These calculated values have been blurred a little, so none is exact

α-SnO, Ga_Sn-Ga_Sn complex by approximate HSE06 -> transition level ε(0/2−) measured from the VBM 0.67 eV
4H-SiC (P63mc), Cl_C by approximate HSE06 -> transition level ε(0/−) measured from the VBM 2.94 eV
hexagonal GaN, V_Ga-F_i complex by approximate HSE06 (remark: v_Ga–F_i(0) can rearrange into a lower defect; v_Ga–F_i can rearrange into a lower defect) -> transition level ε(+/0) measured from the VBM 1.25 eV
HfO2 (Pca21), La on Hf's site next to Zr on Hf's site by approximate HSE06 -> transition level ε(0/−) measured from the VBM 0.54 eV
corundum (Al2O3), Hf_Al-H_i complex by approximate HSE06 -> transition level ε(0/−) measured from the VBM 7.8 eV
alpha-quartz SiO2, As_Si-P_Si complex by approximate HSE06 (remark: the host may rearrange around As_Si–P_Si(0)) -> transition level ε(2+/0) measured from the VBM 3.21 eV
2H-AlN, Zr_Al-Zr_Al complex by approximate HSE06 -> transition level ε(2+/+) measured from the VBM 3.63 eV
diamond-cubic Ge (Fd-3m), As on Ge's site next to a vacancy of Ge by approximate HSE06 -> transition level ε(0/−) measured from the VBM -0.25 eV